{"compound": "AsBeGeP", "space_group": "#9", "method": "ML-r2SCAN", "hole effective mass mh* [m0]": 0.33}
{"compound": "PrEr7I16Cl8", "space_group": "P-1", "method": "ML-r²SCAN+rVV10", "hole effective mass mh* [m0]": 2.19}
{"compound": "Ba2CaAs2", "space_group": "P-1", "method": "ML-r²SCAN+rVV10", "hole effective mass mh* [m0]": 1.73}
{"compound": "InMnSSe", "space_group": "#24", "method": "ML-r2SCAN", "hole effective mass mh* [m0]": 1.23}
{"compound": "MgAlAsTe4", "space_group": "Imma", "method": "ML-r2SCAN", "hole effective mass mh* [m0]": 0.47}
{"compound": "Ba2F8Tl", "space_group": "#44", "method": "ML-r2SCAN", "hole effective mass mh* [m0]": 9.6}
{"compound": "CaCu2O4Sn", "space_group": "#4", "method": "ML-r2SCAN", "hole effective mass mh* [m0]": 4.3}
{"compound": "BrNaO6Te", "space_group": "#149", "method": "ML-r2SCAN", "hole effective mass mh* [m0]": 8.0}
{"compound": "C17H19ClN2O", "space_group": "#2", "method": "ML-r²SCAN+rVV10", "hole effective mass mh* [m0]": 10.5}
{"compound": "Se14H22N2NiO4S4", "space_group": "P-1", "method": "ML-r²SCAN+rVV10", "hole effective mass mh* [m0]": 4.0}
{"compound": "HfN6Sr7", "space_group": "#60", "method": "ML-r2SCAN", "hole effective mass mh* [m0]": 6.8}
{"compound": "Li4Mn3O8", "space_group": "#166", "method": "ML-r²SCAN+U", "hole effective mass mh* [m0]": 4.0}
{"compound": "C10H10ITaO3", "space_group": "#2", "method": "ML-r²SCAN+rVV10", "hole effective mass mh* [m0]": 6.7}
{"compound": "BeS6Sn2Tl2", "space_group": "#12", "method": "ML-r²SCAN+rVV10", "hole effective mass mh* [m0]": 0.60}
{"compound": "C16H16Cl2N4O6", "space_group": "P-1", "method": "ML-r²SCAN+rVV10", "hole effective mass mh* [m0]": 8.1}
{"compound": "Sr4ScAlRu2O12", "space_group": "Pbca", "method": "ML-r²SCAN+rVV10, without spin-orbit coupling, averaged at 300 K, over all directions", "direction-averaged hole mass [m0]": 3.5}
{"compound": "Zn4Al6PoO12", "space_group": "I-43m", "method": "ML-r2SCAN", "hole effective mass mh* [m0]": 10.9}
{"compound": "As3Cs2Mg12P6Rb", "space_group": "#8", "method": "ML-r²SCAN+rVV10", "hole effective mass mh* [m0]": 1.14}
{"compound": "BaKScSe3", "space_group": "#63", "method": "ML-r2SCAN", "hole effective mass mh* [m0]": 0.87}
{"compound": "Br4I3Nb3Se", "space_group": "#156", "method": "ML-r²SCAN+rVV10", "hole effective mass mh* [m0]": 7.9}
{"compound": "As2CaSr2", "space_group": "#164", "method": "ML-r²SCAN+rVV10", "hole effective mass mh* [m0]": 0.49}
{"compound": "GaInK2Sn4", "space_group": "#218", "method": "ML-r2SCAN", "hole effective mass mh* [m0]": 0.313}
{"compound": "Ba3S5Si2Te2", "space_group": "#62", "method": "ML-r2SCAN", "hole effective mass mh* [m0]": 1.12}
{"compound": "Sr2YbAsCl3", "space_group": "P1", "method": "ML-r²SCAN+rVV10", "hole effective mass mh* [m0]": 30.5}